Output of a DFT surrogate for possibly hypothetical materials

According to ML-r²SCAN, In1 Nb3 O12 Sr4 in Cm, monoclinic has a cohesive energy (E_coh) of 6.1 eV atom⁻¹.

According to ML-r²SCAN, Bi1 Ni3 O16 Rb4 Sr4 in P1, triclinic has a cohesive energy (E_coh) of 4.2 eV atom⁻¹.

According to ML-r²SCAN, Nb2 Rh3 Si1 in P6_3/mmc, hexagonal has a cohesive energy (E_coh) of 6.3 eV atom⁻¹.

According to ML-r²SCAN, Ag1 Mn1 Ru2 in P4mm, tetragonal has a cohesive energy (E_coh) of 4.5 eV atom⁻¹.

According to ML-r²SCAN, Ir1 Pd1 Zr3 in I4mm, tetragonal has a cohesive energy (E_coh) of 6.3 eV atom⁻¹.

According to ML-r2SCAN+rVV10, C10H12Cl2CuO6 in C2/c, monoclinic has a cohesive energy (E_coh) of 4.7 eV atom⁻¹.

According to ML-r²SCAN, Fe1 I1 Mg1 O6 in P2_13, cubic has a cohesive energy (E_coh) of 4.0 eV atom⁻¹.

At the ML-r2SCAN+rVV10 level, C10H14N4O2 in Cc shows a cohesive energy (E_coh) of 4.7 eV atom⁻¹.

According to ML-r²SCAN, Ge1 Mn1 O1 in Cm, monoclinic has a cohesive energy (E_coh) of 4.3 eV atom⁻¹.

According to ML-r2SCAN+rVV10, Ba2 La1 S5 Sn1 in Cmc2_1, orthorhombic has a cohesive energy (E_coh) of 5.0 eV atom⁻¹.

According to ML-r²SCAN, CeSr2F8 in I-42m has a cohesive energy (E_coh) of 5.5 eV atom⁻¹.

At the ML-r²SCAN level, MoNiGa in R-3 shows a cohesive energy (E_coh) of 4.5 eV atom⁻¹.

At the ML-r²SCAN level, Na1 O4 V1 Zn1 in I-4, tetragonal shows a cohesive energy (E_coh) of 4.9 eV atom⁻¹.

At the ML-r²SCAN level, C16 Ta8 V1 Zr7 in P-1, triclinic shows a cohesive energy (E_coh) of 7.9 eV atom⁻¹.

At the ML-r²SCAN level, Au1 Ni1 Zr1 in I4mm, tetragonal shows a cohesive energy (E_coh) of 5.1 eV atom⁻¹.

According to ML-r²SCAN, La3Sm3TaNbO14 in P-1 has a cohesive energy (E_coh) of 7.2 eV atom⁻¹.